Approximate values: calculated results with some random noise added.

Approximate HSE06 hybrid DFT puts the binding energy Eb (energy cost of separating the pair) for neutral defects for a pair made of antisite Si on the C sublattice and a Mg-for-Si substitution in 4H-CSi at 2.21 eV.
Within approximate r²SCAN+rVV10 with HSE06 band edges, the Ec(WS2) - Ec(HgI2) for WS2 on HgI2 comes to 0.34 eV.
With approximate r²SCAN+rVV10 with HSE06 band edges, the Ec(ZnPS3) - Ec(ZrSSe) for a ZnPS3/ZrSSe heterobilayer is 1.71 eV.
The ideal work of separation for a film of Ag (111) on zinc blende-type BP (110) (remark: this method failed its lab check), according to approximate r²SCAN+rVV10, is 1.6 J/m2.
In the approximate r²SCAN+rVV10 with HSE06 band edges description of a MoSTe/WSSe heterobilayer (remark: this method failed a lab check: barrier for holes), the Ev(WSSe) - Ev(MoSTe) is about -0.69 eV.
